InAs/AlAs$_{1-x}$Sb$_{x}$ (x = 0.25) heterostructure on GaAs(001); ML-HSE06 + spin-orbit coupling (remark: this method failed a lab check); conduction band step from InAs to AlAs$_{0.75}$Sb$_{0.25}$ 0.71 eV
GaAs/MgS0.875Se0.125 on Zn0.6875Mg0.3125S(001); ML-HSE06 + spin-orbit coupling (remark: this method failed a lab check); conduction band step from GaAs to MgS$_{0.875}$Se$_{0.125}$ 0.25 eV
Hg0.1875Cd0.8125Se/In0.9375Al0.0625As0.5Sb0.5 on Zn0.125Cd0.875Se(001); ML-HSE06 + spin-orbit coupling (remark: this method failed a lab check); conduction band step from Hg$_{0.1875}$Cd$_{0.8125}$Se to In$_{0.9375}$Al$_{0.0625}$As$_{0.5}$Sb$_{0.5}$ 0.31 eV
Al0.875Ga0.125Sb/Hg0.1875Zn0.0625Cd0.3125Mg0.4375S0.75Se0.25 on InAs(001); ML-HSE06 + spin-orbit coupling (remark: this method failed a lab check); conduction band step from Al$_{0.875}$Ga$_{0.125}$Sb to Hg$_{0.1875}$Zn$_{0.0625}$Cd$_{0.3125}$Mg$_{0.4375}$S$_{0.75}$Se$_{0.25}$ -0.99 eV
In$_{x}$Ga$_{1-x}$As (x = 0.4375)/Al$_{x}$Ga$_{1-x}$As (x = 0.1875) heterostructure on GaSb(001); ML-HSE06 + spin-orbit coupling (remark: this method failed a lab check); conduction band step from In$_{0.4375}$Ga$_{0.5625}$As to Al$_{0.1875}$Ga$_{0.8125}$As 0.28 eV
In$_{0.875}$Al$_{0.125}$As$_{0.5625}$P$_{0.4375}$/In$_{x}$Al$_{1-x}$As (x = 0.375) heterostructure on GaSb(001); ML-HSE06 + spin-orbit coupling (remark: this method failed a lab check); conduction band step from In$_{0.875}$Al$_{0.125}$As$_{0.5625}$P$_{0.4375}$ to In$_{0.375}$Al$_{0.625}$As 0.43 eV
Al$_{0.1875}$Ga$_{0.8125}$As$_{0.8125}$P$_{0.1875}$/Zn$_{x}$Mg$_{1-x}$Se (x = 0.9375) heterostructure on ZnSe(001); ML-HSE06 + spin-orbit coupling (remark: this method failed a lab check); conduction band step from Al$_{0.1875}$Ga$_{0.8125}$As$_{0.8125}$P$_{0.1875}$ to Zn$_{0.9375}$Mg$_{0.0625}$Se -0.13 eV
GaAs$_{1-x}$Sb$_{x}$ (x = 0.4375)/In$_{0.875}$Al$_{0.125}$As$_{0.125}$P$_{0.875}$ heterostructure on InP(001); ML-HSE06 + spin-orbit coupling (remark: this method failed a lab check); conduction band step from GaAs$_{0.5625}$Sb$_{0.4375}$ to In$_{0.875}$Al$_{0.125}$As$_{0.125}$P$_{0.875}$ 0.00 eV
AlAs0.1875P0.8125/AlAs on InAs(001); ML-HSE06 + spin-orbit coupling (remark: this method failed a lab check); conduction band step from AlAs$_{0.1875}$P$_{0.8125}$ to AlAs 0.27 eV
GaP0.625Sb0.375/Ge0.96875Sn0.03125 on Zn0.0625Cd0.9375S(110); ML-HSE06 + spin-orbit coupling (remark: this method failed a lab check); conduction band step from GaP$_{0.625}$Sb$_{0.375}$ to Ge$_{0.96875}$Sn$_{0.03125}$ -0.50 eV
In$_{0.4375}$Al$_{0.5625}$As$_{0.25}$Sb$_{0.75}$/In$_{0.4375}$Al$_{0.5625}$As$_{0.9375}$Sb$_{0.0625}$ heterostructure on GaSb(001); ML-HSE06 + spin-orbit coupling (remark: this method failed a lab check); conduction band step from In$_{0.4375}$Al$_{0.5625}$As$_{0.25}$Sb$_{0.75}$ to In$_{0.4375}$Al$_{0.5625}$As$_{0.9375}$Sb$_{0.0625}$ -0.50 eV
CdTe/Zn$_{0.1875}$Mg$_{0.8125}$Se$_{0.25}$Te$_{0.75}$ heterostructure on InSb(110); ML-HSE06 + spin-orbit coupling (remark: this method failed a lab check); conduction band step from CdTe to Zn$_{0.1875}$Mg$_{0.8125}$Se$_{0.25}$Te$_{0.75}$ 0.42 eV
Cd$_{x}$Mg$_{1-x}$S (x = 0.9375)/Hg$_{0.375}$Zn$_{0.125}$Mg$_{0.5}$S heterostructure on InP(001); ML-HSE06 + spin-orbit coupling (remark: this method failed a lab check); conduction band step from Cd$_{0.9375}$Mg$_{0.0625}$S to Hg$_{0.375}$Zn$_{0.125}$Mg$_{0.5}$S 0.06 eV
In0.8125Al0.1875As0.1875P0.8125/CdS0.875Se0.125 on GaSb(110); ML-HSE06 + spin-orbit coupling (remark: this method failed a lab check); conduction band step from In$_{0.8125}$Al$_{0.1875}$As$_{0.1875}$P$_{0.8125}$ to CdS$_{0.875}$Se$_{0.125}$ -0.12 eV
Al0.5625Ga0.4375Sb/In0.6875Al0.3125P on InP(001); ML-HSE06 + spin-orbit coupling (remark: this method failed a lab check); conduction band step from Al$_{0.5625}$Ga$_{0.4375}$Sb to In$_{0.6875}$Al$_{0.3125}$P -0.19 eV
In$_{0.3125}$Al$_{0.6875}$As$_{0.3125}$Sb$_{0.6875}$/GaAs heterostructure on GaAs(001); ML-HSE06 + spin-orbit coupling (remark: this method failed a lab check); conduction band step from In$_{0.3125}$Al$_{0.6875}$As$_{0.3125}$Sb$_{0.6875}$ to GaAs -0.06 eV
Si$_{1-x}$Ge$_{x}$ (x = 0.78125)/Si heterostructure on GaAs(110); ML-HSE06 + spin-orbit coupling (remark: this method failed a lab check); conduction band step from Si$_{0.21875}$Ge$_{0.78125}$ to Si -0.44 eV
Ge0.875Sn0.125/Si0.6875Sn0.3125 on Si0.65625Ge0.34375(001); ML-HSE06 + spin-orbit coupling (remark: this method failed a lab check); conduction band step from Ge$_{0.875}$Sn$_{0.125}$ to Si$_{0.6875}$Sn$_{0.3125}$ -0.24 eV
In$_{0.3125}$Ga$_{0.6875}$As$_{0.75}$Sb$_{0.25}$/Al$_{x}$Ga$_{1-x}$Sb (x = 0.1875) heterostructure on InP(001); ML-HSE06 + spin-orbit coupling (remark: this method failed a lab check); conduction band step from In$_{0.3125}$Ga$_{0.6875}$As$_{0.75}$Sb$_{0.25}$ to Al$_{0.1875}$Ga$_{0.8125}$Sb 0.75 eV
In0.1875Al0.8125As0.75P0.25/AlSb on In0.125Al0.875As(001); ML-HSE06 + spin-orbit coupling (remark: this method failed a lab check); conduction band step from In$_{0.1875}$Al$_{0.8125}$As$_{0.75}$P$_{0.25}$ to AlSb -0.04 eV
MgSe/InP heterostructure on InAs(110); ML-HSE06 + spin-orbit coupling (remark: this method failed a lab check); conduction band step from MgSe to InP -0.94 eV
GaAs$_{1-x}$P$_{x}$ (x = 0.125)/Ge heterostructure on Si$_{0.5}$Ge$_{0.5}$(001); ML-HSE06 + spin-orbit coupling (remark: this method failed a lab check); conduction band step from GaAs$_{0.875}$P$_{0.125}$ to Ge -0.02 eV
In$_{0.25}$Ga$_{0.75}$As$_{0.375}$P$_{0.625}$/In$_{0.0625}$Al$_{0.9375}$As$_{0.9375}$Sb$_{0.0625}$ heterostructure on In$_{0.25}$Ga$_{0.75}$As(001); ML-HSE06 + spin-orbit coupling (remark: this method failed a lab check); conduction band step from In$_{0.25}$Ga$_{0.75}$As$_{0.375}$P$_{0.625}$ to In$_{0.0625}$Al$_{0.9375}$As$_{0.9375}$Sb$_{0.0625}$ 0.19 eV
GaAs/In$_{x}$Al$_{1-x}$P (x = 0.5625) heterostructure on GaAs$_{0.375}$Sb$_{0.625}$(001); ML-HSE06 + spin-orbit coupling (remark: this method failed a lab check); conduction band step from GaAs to In$_{0.5625}$Al$_{0.4375}$P 0.51 eV